Estimated by a model fitted to DFT

molybdenum monocarbide (10-11)/nickel monoboride (110) interface by surrogate r²SCAN+rVV10 → work of separation (WoS) 5.15 J/m^2